BaSrSmSbO6 (#216); ML-DD-r2SCANH with spin-orbit coupling (remark: 4f levels left out); estimated energy band gap 6.79 eV
Pr4Be2GeSe11 (C2/m); ML-HSE (remark: 4f levels left out); estimated energy band gap 1.32 eV
HgMgTeS (#160); ML-HSE06+D3; estimated energy band gap 0.76 eV
Cs2Tl2OsO6 (#36); ML-HSE; estimated energy band gap 1.69 eV
ErSc(BO3)2 (R-3); ML-HSE (remark: 4f levels left out); estimated energy band gap 6.67 eV
Ag2SnTe2S (#36); ML-HSE; estimated energy band gap 0.59 eV
Cu2GeTe3 (#9); ML-DD-r2SCANH with spin-orbit coupling; estimated energy band gap 0.24 eV
(S6H6O2)(S10H2P4) (#2); ML-HSE; estimated energy band gap 3.60 eV